Machine-learning estimates for possibly hypothetical materials (not simulated directly).

Ba3(BO3)As (P63/mmc), O on the As site by ML-DFT-HSE06 (remark: further charges may be stable) → acceptor ionization energy (0/-) 2.01 eV
HgGa4Sb4Te (R3m), Mo on Hg's site by ML-DFT-HSE06 (remark: further charges may be stable) → acceptor ionization energy (0/-) 0.54 eV
Sr2NbN3 (C2/c), Li substituting for Sr by ML-DFT-HSE06 (remark: further charges may be stable) → acceptor ionization energy (0/-) 0.39 eV
BaSrTiVN4 (P-1), C on N's site by ML-DFT-HSE06 (remark: further charges may be stable) → acceptor ionization energy (0/-) 0.65 eV
GaAlO3 (Pna21), Mg substituting for Ga by ML-DD-RSH-CAM (remark: further charges may be stable) → acceptor ionization energy (0/-) 2.50 eV
AgMgAsO4 (I-4), N on O's site by ML-DFT-HSE06 (remark: further charges may be stable) → acceptor ionization energy (0/-) 2.24 eV
YSbSe3 (R3m), Sb vacancy by ML-r2SCAN+rVV10 with HSE06 band edges (remark: further charges may be stable) → acceptor ionization energy (0/-) 0.00 eV
hafnium trisulfide (P21/m), P substituting for S by ML-DD-RSH-CAM (remark: further charges may be stable) → acceptor ionization energy (0/-) 1.45 eV
Na7SiSb7P (P63mc), vacant Na site by ML-r2SCAN+rVV10 with HSE06 band edges (remark: further charges may be stable) → acceptor ionization energy (0/-) 0.14 eV
SnHPO4 (P21/c), N on O's site by ML-r2SCAN+rVV10 with HSE06 band edges (remark: further charges may be stable) → acceptor ionization energy (0/-) 1.03 eV
LiHf2(AsO4)3 (R-3c), Nb substituting for Hf by ML-r2SCAN with HSE06 band edges (remark: further charges may be stable) → acceptor ionization energy (0/-) 4.35 eV
kiddcreekite (Cu6SnWS8), Ir substituting for Sn by ML-DFT-HSE06 (remark: further charges may be stable) → acceptor ionization energy (0/-) 1.02 eV
arsenic triselenide (R3c), O substituting for As by ML-r2SCAN with HSE06 band edges (remark: further charges may be stable) → acceptor ionization energy (0/-) 0.73 eV
KCa4(BO3)3 (Ama2), C substituting for O by ML-DD-RSH-CAM (remark: further charges may be stable) → acceptor ionization energy (0/-) 4.57 eV
MgBeSn2As4 (I-4), Zn substituting for As by ML-r2SCAN+rVV10 with HSE06 band edges (remark: further charges may be stable) → acceptor ionization energy (0/-) 0.67 eV
silver gallium oxide (R-3m), O interstitial by ML-r2SCAN with HSE06 band edges (remark: further charges may be stable) → acceptor ionization energy (0/-) 1.78 eV